Estimates, from a fitted model

Columns: ML-estimated tensile modulus [GPa]; ML-estimated Debye temperature [K]; ML-estimated thermal expansion coefficient [10⁻⁶/K]; ML-estimated modulus of compression [GPa]
YbGe3 is 115 292 16 75
Cu6Ge5 is 123 335 17 107
CeNdMo10 is 172 296 7.2 180
CeYO3 is 168 421 10 141
Nb0.027Ta0.513Fe0.37Al0.09 is 260 346 7.8 217
Pr3NbO7 is 169 415 10 120
Ti0.54Zr0.46B2 is 549 1052 6.4 241
Nd3Mn2C2O3 is 154 346 10 121
Zr0.97Ta0.03C0.967 is 401 694 7.0 225
BaNi2Mg4N4 is 133 417 13 85
Ta6SiRhC4 is 334 394 7.3 265
Ca(LiO)2 is 158 720 17 88
V0.96Ti0.04C0.88 is 428 884 8.0 265
TiRuGe is 226 404 9 194
AlAg6B4As is 110 276 16 109
cubic Hf0.01Pt0.99 (Fm-3m) is 165 235 9 288
Gd2CaAl2O7 is 261 587 9 179
ZrTa4Te5 is 73 191 13 49.4
MoP3 is 250 570 7.3 159
C0.8Ga0.2 is 194 573 8 110
Zr0.3Ta0.7Si2 is 327 559 9 176
Na4Rh2C7H2 is 48.0 323 23 34.8
cubic V0.97Os0.03C0.88 (Fm-3m) is 422 833 7.6 278
ScB0.81Rh3C0.19 is 244 399 9 212
NaB11V12C is 400 833 7.9 237
Cu2Ga0.04Ge0.96Se3 is 56 242 10 48.6
Be3Al2N4 is 410 1117 7.2 207
Be2O is 254 1133 11 137
Ti0.36Ta0.387Nb0.043V0.21C is 498 688 7.5 282
Pt0.1Mo0.9 is 298 393 6.8 278
CeCd2 is 60 181 17 53
Pd3In is 143 270 13 157